Neural-network predictions for real and hypothetical materials

With ML-HSE06 + spin-orbit coupling, we obtain for the AlSb/In0.4375Al0.5625As0.75P0.25 heterojunction (substrate: InP(001)) (remark: this method failed a lab check) a valence band lineup (AlSb measured from In0.4375Al0.5625As0.75P0.25) of 0.81 eV.
With ML-r²SCAN with HSE06 band edges, we obtain for an O-site vacancy in BaZnO2 [P4/nnc] (in the growth that favours it most) (remark: further charges may be stable) a defect formation enthalpy with the Fermi energy at midgap of 0.30 eV.
Calculations on Cu and Ti on each other's sites in CuTiO3 [R-3] (charge: 0) with ML-r2SCAN meta-GGA yield an energy required to interchange two atoms on nearby lattice sites of 1.52 eV.
With ML-HSE06 hybrid DFT, we obtain for LiNb13O33 [C2/m] an optical dielectric constant of 4.50.
Calculations on Ra3Ge2Si2Se [F-43m] with ML-r²SCAN+rVV10 yield a bulk modulus K of 35.5 GPa.
With ML-HSE06 + spin-orbit coupling, we obtain for the GaAs0.9375P0.0625/In0.0625Ga0.9375P0.625Sb0.375 heterojunction (substrate: GaAs(001)) (remark: this method failed a lab check) a conduction band lineup (In0.0625Ga0.9375P0.625Sb0.375 measured from GaAs0.9375P0.0625) of 0.32 eV.
With ML-RPBE, we obtain for the (11-1) surface of Al2Si2O7 [C2/c] a DFT-RPBE OH adsorption energy of 1.51 eV.
With ML-r2SCAN meta-GGA, we obtain for a neutral Mg-site vacancy in La12MgFe6 [Im-3] (Mg-rich) a formation enthalpy of 1.10 eV.
Calculations on CaF2 [Fm-3m] with ML-r2SCAN meta-GGA yield an average linear thermal expansivity at T = 300 K of 18.4 ×10⁻⁶ K⁻¹.
Calculations on V_Zr migration in Sr3ZrSe5 [Pnma] (ion charge: 2, path: the easiest) with ML-r²SCAN on a learned potential's paths yield a migration energy of 1.56 eV.
With ML-r²SCAN+rVV10, we obtain for a neutral Al-site vacancy in InAlP2 [I-42d] (Al-rich) a formation enthalpy of 5.38 eV.
With ML-r²SCAN+rVV10, we obtain for Ta-In-S glass (27 at.% In and 10 at.% S, balance Ta) (remark: a learned potential made the glass) a mass density (ρ) of 12.95 g/cm^3.
Calculations on Ge4SeTe3 [P-1] with ML-r²SCAN and r²SCAN+rVV10 yield a static k value of 45.0.
Calculations on amorphous Co65P13B11Mo11 with ML-r2SCAN meta-GGA (remark: a learned potential made the glass) yield a mass density (ρ) of 8.31 g/cm^3.
Calculations on Sm2OS2 [P21/c] with ML-r2SCAN meta-GGA yield a conduction-band effective mass of 2.10 m_e.
With ML-HSEsol, we obtain for KTiI2 [Ibam] an optical dielectric constant of 4.16.
Calculations on a neutral In-site vacancy in La4InSi [P21/m] (In-rich) with ML-r2SCAN meta-GGA yield a formation enthalpy of 2.17 eV.
Calculations on CeO2Cl2 [Pnma] with ML-r2SCAN meta-GGA yield an effective mass of a hole (m*h) of 2.85 m_e.
Calculations on ZnS0.3125Se0.6875/Si0.3125Ge0.65625Sn0.03125 on Ge0.875Sn0.125(001) with ML-HSE06 + spin-orbit coupling (remark: this method failed a lab check) yield a valence band lineup (ZnS0.3125Se0.6875 measured from Si0.3125Ge0.65625Sn0.03125) of -1.34 eV.
With ML-HSE06 hybrid DFT, we obtain for the (001) surface of Ba2YF7 [P21/c] (from the bulk band edges) an ionization energy of 8.40 eV.
Calculations on Ta18.3La15.6O60.2N6 glass with ML-r²SCAN with HSE06's shift (remark: a learned potential made the glass; this method failed a lab check) yield an estimated Tauc gap of 4.32 eV.
Calculations on the (211) surface of ZrRu3 [Pm-3m] with ML-r2SCAN meta-GGA yield an E_vac − EF of 4.12 eV.
Calculations on the InAs0.125P0.875/GaSb heterojunction (substrate: GaP0.0625Sb0.9375(001)) with ML-HSE06 + spin-orbit coupling (remark: this method failed a lab check) yield a conduction band lineup (GaSb measured from InAs0.125P0.875) of 0.52 eV.
With ML-HSE06 + spin-orbit coupling, we obtain for GaAs0.5Sb0.5/In0.6875Ga0.3125As0.4375Sb0.5625 on InP(001) (remark: this method failed a lab check) a conduction band lineup (In0.6875Ga0.3125As0.4375Sb0.5625 measured from GaAs0.5Sb0.5) of -0.24 eV.